# Values estimated by a neural network for possibly hypothetical materials

With ML-HSE06, we obtain for Ta substituting for Sn in SnS2 (tin disulfide) [P63mc] (remark: further charges may be stable) a (0/1+) thermodynamic transition level above the valence band edge of 1.47 eV. Calculations on N on Te's site in MgZnTe2 [P-4m2] (in the growth that favours it most) with ML-r2SCAN+rVV10 with HSE06 band edges (remark: further charges may be stable) yield a ΔH_f (E_F = E_VBM + E_g/2) of 1.48 eV. Calculations on Cs2 Cu3 Sn2 [I213] with ML-HSE06 yield an estimated bandgap of 0.05 eV. Calculations on InAs/AlGaSb (18.75% Al), coherently strained to (001)-oriented Al0.625Ga0.375Sb with ML-HSE06+SOC (remark: this method failed a lab check) yield a hole barrier from InAs into Al0.1875Ga0.8125Sb of -0.46 eV. With ML-r2SCAN with HSE06's shift, we obtain for Si–Sr–O–N glass (32.9 at.% Si, 2.9 at.% Sr, 55.2 at.% O and 9 at.% N) (remark: a learned potential made the glass; this method failed a lab check) an estimated Tauc band gap of 5.99 eV. Calculations on Si–Sn–Al–O glass (18.5 at.% Si, 13.8 at.% Sn, 1.3 at.% Al and 66.4 at.% O) with ML-r2SCAN+rVV10 (remark: a learned potential made the glass) yield a formation energy of -2.40 eV per atom. Calculations on Mn1 O13 Pd3 Sr3 Zr2 [Pm] with ML-r2SCAN yield a formation energy from the elements of -2.37 eV per atom. With ML-r2SCAN+rVV10, we obtain for CuZn(110) on a MoN(0001) substrate (remark: this method failed a lab check) a work of separation of 2.46 J/m^2. With ML-r2SCAN, we obtain for CaNa2Nb4O12 [P4/nbm] an effective mass of holes of 2.86 m_e. With ML-r2SCAN+rVV10, we obtain for As8 Be7 Mg5 [P21/m] a compression modulus of 74 GPa. With ML-r2SCAN, we obtain for Mn at infinite dilution in Sn (tin) [I41/amd] a ΔH_sol (elemental solute reference) of 0.54 eV. Calculations on the (010) surface of Be2SbN3 [Cc] with ML-r2SCAN yield an IP of 5.77 eV.